Neural-network predictions for known or invented materials (not simulated directly).

| Crystal | Symmetry | Functional | Remark | Result |
|---|---|---|---|---|
| K3Ba3AlP4 | P63mc | ML-r2SCAN+rVV10 | - | hole effective mass in the ab plane 2.09 m_e |
| OsO$_2$ on AlGaAs$_2$ (110) | - | ML-r2SCAN with HSE06 band edges | this method failed a lab check | hole injection barrier 0.59 eV |
| tetragonal MgCdBe$_2$Se$_4$ | I$\bar{4}$2m | ML-r2SCAN and r2SCAN+rVV10 | - | birefringence 0.024 |
| orthorhombic Y$_2$LaAu$_3$ | Fmmm | ML-DFT (r2SCAN) | - | spectral reflectance R(λ) at 650 nm 60.7 % |